Estimated by a model fitted to DFT

We ran estimated HSE06 on a Se_N-La_B pair in h-BN (space group P6₃/mmc, No. 194) (remark: shallow levels aren't counted) and found that its transition level below conduction band (+3/+2) is 5.21 eV.